Within ML-r2SCAN+rVV10, LiCuAs<sub>2</sub>Te<sub>4</sub> [I-4] is found to have a net magnetic moment μ of 0.000 μ_B/atom.

Within ML-r2SCAN, VYbRu2 [Fm-3m] is found to have a net magnetic moment μ of 0.000 μ_B/atom.

Within ML-r2SCAN, Na<sub>3</sub>PuV<sub>2</sub>Te<sub>6</sub> [C2/m] is found to have a net magnetic moment μ of 0.746 μ_B/atom.

Within ML-r2SCAN+rVV10, K8Na3TlSb4I24 [P21] is found to have a net magnetic moment μ of 0.000 μ_B/atom.